Surrogate-model predictions

Crystal, Functional, Remark, Work of separation W_sep [J/m²]
Fm-3m Rb2PbCl6(110) on Fd-3m ZnAl2S4(110), estimated r²SCAN+rVV10, -, 0.6
Bi(0001) on an AlN(0001)A substrate, estimated r²SCAN+rVV10, this method failed a lab check: work of separation, 1.2
Ra(110) on a V₂MoO₈(010) substrate, estimated r²SCAN+rVV10, this method failed a lab check: work of separation, 2.9
Mo₃Ga(110) on a Nb₂O₅(111) substrate, estimated r²SCAN+rVV10, this method failed a lab check: work of separation, 2.5
Cu₃Al(100) on a FePd(001) substrate, estimated r²SCAN+rVV10, -, 3.5
Ta(111) on a PbTe(111) substrate, estimated r²SCAN+rVV10, this method failed a lab check: work of separation, 2.5
PdCoO₂(01-12) on a Ta(110) substrate, estimated r²SCAN+rVV10, -, 4.3
P-3m1 Mg3Sb2(0001) on R-3m CdCl2(0001), estimated r²SCAN+rVV10, -, 0.3
Pb(001) on a Ti-terminated TiB₂(0001) substrate, estimated r²SCAN+rVV10, "this method has passed no lab check, and failed one on pairs that react", 2.7
Sb₂Te₃(0001) on a Mg₄Nb₂O₉(0001) substrate, estimated r²SCAN+rVV10, -, 0.4
Ta₂Te₃(20-1) on a Ti₂O₃(0001) substrate, estimated r²SCAN+rVV10, -, 1.1
BaSiN₂(010) on a NaMgF₃(001) substrate, estimated r²SCAN+rVV10, -, 0.4
ScB₁₂(111) on a CaI₂(0001) substrate, estimated r²SCAN+rVV10, this method failed a lab check: work of separation, 0.3
MoP(10-11) on a NdCd(110) substrate, estimated r²SCAN+rVV10, -, 2.9
P63/mmc Os(10-11) on Cmcm TlI(010), estimated r²SCAN+rVV10, this method failed a lab check: work of separation, 1.1
Pb₂O₃(10-1) on a LaOBr(001) substrate, estimated r²SCAN+rVV10, -, 0.3
Pm-3m FeCo(110) on Cmce LaOS(201), estimated r²SCAN+rVV10, this method failed a lab check: work of separation, 1.8
W₂C(101) on a Re(10-10) substrate, estimated r²SCAN+rVV10, -, 5.1
MnPd(101) on a Mg₂Si(111) substrate, estimated r²SCAN+rVV10, this method failed a lab check: work of separation, 2.2
Pnma Fe3C(010) on F-43m AlAs(110), estimated r²SCAN+rVV10, this method failed a lab check: work of separation, 2.2
BaSe(100) on a LaN(100) substrate, estimated r²SCAN+rVV10, -, 0.5
AlB₂(10-12) on a Sr₂ZnN₂(001) substrate, estimated r²SCAN+rVV10, this method failed a lab check: work of separation, 1.5
CoAl(110) on TiB(210) (FeB structure), estimated r²SCAN+rVV10, "this method has passed no lab check, and failed one on pairs that react", 4.5
Li₂O(111) on a Bi₂TeO₅(100) substrate, estimated r²SCAN+rVV10, -, 0.4
R-3m Bi2Se3(0001) on Cmc21 Cs2Se3(110), estimated r²SCAN+rVV10, -, 0.3
Ba₃P₄(010) on a SrMg₂N₂(0001) substrate, estimated r²SCAN+rVV10, -, 0.6
LaRh₂(110) on a LaNi₂(110) substrate, estimated r²SCAN+rVV10, -, 3.8
Pd₃Te₂(021) on an AuSn(10-10) substrate, estimated r²SCAN+rVV10, -, 1.7
Ti₃InN(100) on a PdCu₃(100) substrate, estimated r²SCAN+rVV10, -, 3.5
Os(0001) on a Ta₂Si(112) substrate, estimated r²SCAN+rVV10, "this method has passed no lab check, and failed one on pairs that react", 5.1
Fm-3m SrO(100) on Pnma LaAsTe(101), estimated r²SCAN+rVV10, -, 0.7
P213 CoSi(100) on P63/mmc Re(10-11), estimated r²SCAN+rVV10, -, 4.8